Every entry in this file is a machine-learned estimate of what the listed functional would return, not a calculated or measured result. Some random noise has been added.

Evaluating the segregation energy (dopant energy at the best interface site minus that inside the semiconductor) for Na at an interstitial site at the plane of contact between La0.6Al0.4O1.5 and Ge(001) (remark: an idealized interface; a learned potential made the glass) with ML-estimated r²SCAN gives -2.8 eV.
For one C atom in an interstitial position at the interface that SiGe(001) forms with Ti (hcp) (remark: an idealized interface), we find the ML-estimated r²SCAN segregation energy (minimum dopant energy over interface sites minus its energy within the semiconductor) to be about -2.3 eV.
Turning to P on a host lattice site sitting between the PtGe2 (CaCl2 type) film and the Si(110) surface (remark: an idealized interface), the ML-estimated r²SCAN dopant segregation energy (best interface site relative to the semiconductor interior, negative if the interface is preferred) amounts to about -1.5 eV.
We report the ML-estimated r²SCAN segregation energy per dopant atom for the Ag3Sn/Si(001) heterointerface hosting P at a site normally held by Si (remark: an idealized interface) as -0.7 eV.
The interface segregation energy (referenced to the dopant inside the semiconductor, negative if the best interface site attracts it) for Be occupying one Si site at the interface that Si(001) forms with Er2Pt (relaxed from COD 1524412) (remark: an idealized interface), according to ML-estimated r²SCAN, is -1.3 eV.
ML-estimated r²SCAN energy of segregation (dopant at the optimal interface site minus dopant in the semiconductor) for an interface between Al (fcc) and Ge(001) containing interstitial C (remark: an idealized interface): -3.3 eV.
If you need the segregation energy (minimum dopant energy over interface sites minus its energy within the semiconductor) for an interface between Gd3Si5 and Ge(110) containing an extra Li atom between lattice sites (remark: an idealized interface), ML-estimated r²SCAN gives -0.61 eV.
The ML-estimated r²SCAN functional places the segregation energy (minimum dopant energy over interface sites minus its energy within the semiconductor) for a single Sn atom replacing Si where ZrSi2 (C49) meets Si(110) (remark: an idealized interface) at -0.2 eV.
ML-estimated r²SCAN segregation energy (dopant energy at the best interface site minus that inside the semiconductor) for a single Na interstitial at the Si(001) face beneath a layer of Nb2O5 (remark: an idealized interface; a learned potential made the glass): -3.7 eV.
